Surrogate-model predictions

Calculations on Ba3As2O8(0001) (R-3m) with an Au(100) (Fm-3m) overlayer with estimated r2SCAN+rVV10 (remark: this method failed a lab check: work of separation) yield a work of separation of 0.48 J m⁻².